amorphous B7Te30Se63 / ML-r2SCAN+rVV10 (remark: a learned potential made the glass) / mass density 4.7 g/cm3